Estimates for ideal, clean interfaces

Within estimated r2SCAN+rVV10, I4/mmm MoSi2(001) on Pm-3m Ba3SnO(111) is found to have a work of separation of 1.89 J/m².
CaO(100) on Li<sub>2</sub>O(111) was studied in estimated r2SCAN+rVV10, where its work of separation equals 0.52 J/m².
CuInSe<sub>2</sub>(101) on orthorhombic BaTiO<sub>3</sub>(100) was studied in estimated r2SCAN+rVV10, where its work of separation equals 0.46 J/m².
Pm-3n V3Si(100) on Pm-3m SrMg(100) was studied in estimated r2SCAN+rVV10, where its work of separation equals 2.26 J/m².
Within estimated r2SCAN+rVV10, Co<sub>2</sub>MnGe(110) on K<sub>3</sub>P(0001) (remark: this method failed a lab check: work of separation) is found to have a work of separation of 0.79 J/m².
Within estimated r2SCAN+rVV10, P42/mnm RuO2(101) on I4/mcm V5Si3(110) is found to have a work of separation of 4.75 J/m².
Within estimated r2SCAN+rVV10, Pm-3m CsAu(110) on Fm-3m Rb2SnCl6(110) is found to have a work of separation of 0.3 J/m².
Within estimated r2SCAN+rVV10, Ir(100) on CdSnAs<sub>2</sub>(100) (remark: this method failed a lab check: work of separation) is found to have a work of separation of 3.23 J/m².
Within estimated r2SCAN+rVV10, Fe<sub>3</sub>Al(100) on V<sub>3</sub>Si(100) is found to have a work of separation of 4.49 J/m².
LaRh<sub>2</sub>(110) on PbTe(110) was studied in estimated r2SCAN+rVV10 (remark: this method failed a lab check: work of separation), where its work of separation equals 1.87 J/m².
Within estimated r2SCAN+rVV10, Ru<sub>2</sub>Si(100) on PrCd(100) is found to have a work of separation of 4.46 J/m².
Within estimated r2SCAN+rVV10, YAg(110) on V(100) is found to have a work of separation of 2.81 J/m².
Within estimated r2SCAN+rVV10, KNdTe<sub>2</sub>(10-11) on tetragonal ZrO<sub>2</sub>(100) is found to have a work of separation of 0.71 J/m².
Within estimated r2SCAN+rVV10, I4/mmm Gd2BiO2(101) on R-3c IrF3(01-12) (remark: this method failed a lab check: work of separation) is found to have a work of separation of 2.72 J/m².
Within estimated r2SCAN+rVV10, TbAsO<sub>4</sub>(100) on Rb<sub>2</sub>SnCl<sub>6</sub>(111) is found to have a work of separation of 0.49 J/m².
Within estimated r2SCAN+rVV10, P21/m Pt6Si5(001) on Fm-3m PbS(111) (remark: this method failed a lab check: work of separation) is found to have a work of separation of 0.84 J/m².
Within estimated r2SCAN+rVV10, monoclinic HfO<sub>2</sub>(111) on YCuS<sub>2</sub>(100) is found to have a work of separation of 1.09 J/m².
Within estimated r2SCAN+rVV10, Ti<sub>2</sub>C(111) on Ti<sub>3</sub>AlC<sub>2</sub>(0001) is found to have a work of separation of 5.25 J/m².
Within estimated r2SCAN+rVV10, Ge(111) on La<sub>4</sub>Ti<sub>3</sub>O<sub>12</sub>(01-12) is found to have a work of separation of 1.07 J/m².
Within estimated r2SCAN+rVV10, Ni(100) on Ag<sub>2</sub>SeO<sub>4</sub>(001) (remark: this method failed a lab check: work of separation) is found to have a work of separation of 2.39 J/m².
Within estimated r2SCAN+rVV10, SnSb<sub>2</sub>Te<sub>4</sub>(0001) on CdCl<sub>2</sub>(0001) is found to have a work of separation of 0.16 J/m².
Within estimated r2SCAN+rVV10, Fm-3m PaAs(100) on F-43m ZnSe(110) (remark: this method failed a lab check: work of separation) is found to have a work of separation of 0.86 J/m².
Within estimated r2SCAN+rVV10, Sc<sub>5</sub>Si<sub>3</sub>(10-10) on MoP(10-10) is found to have a work of separation of 3.36 J/m².
Within estimated r2SCAN+rVV10, Pt(001) on top of NiGe(011) (MnP structure) (remark: this method has passed no lab check, and failed one on pairs that react) is found to have a work of separation of 3.71 J/m².
Within estimated r2SCAN+rVV10, IrO<sub>2</sub>(110) on Co<sub>2</sub>B(101) is found to have a work of separation of 2.94 J/m².
R-3c Ga2O3(01-12) on P3121 AlPO4(10-10) was studied in estimated r2SCAN+rVV10, where its work of separation equals 1.29 J/m².
PtSb(10-10) on La<sub>2</sub>O<sub>2</sub>Se(0001) was studied in estimated r2SCAN+rVV10 (remark: this method failed a lab check: work of separation), where its work of separation equals 0.48 J/m².
Within estimated r2SCAN+rVV10, Pnma PtSi(011) on Pm-3m NiAl(111) is found to have a work of separation of 3.19 J/m².
Ba<sub>2</sub>PbO<sub>4</sub>(001) on Ba<sub>3</sub>TiS<sub>5</sub>(001) was studied in estimated r2SCAN+rVV10, where its work of separation equals 0.66 J/m².
Within estimated r2SCAN+rVV10, Co<sub>2</sub>FeAl(110) on Pt(100) is found to have a work of separation of 4.83 J/m².
I4/mcm Zr2Ni(211) on I4/mmm NbGa3(101) was studied in estimated r2SCAN+rVV10, where its work of separation equals 3.62 J/m².
YPd<sub>3</sub>(110) on Bi<sub>2</sub>TeO<sub>5</sub>(100) was studied in estimated r2SCAN+rVV10 (remark: this method failed a lab check: work of separation), where its work of separation equals 1.27 J/m².